Values estimated by a neural network (not simulated directly):

Ag2GaBO4 (space group I-4, No. 82) by ML-r2SCAN → total infrared intensity 5858 km/mol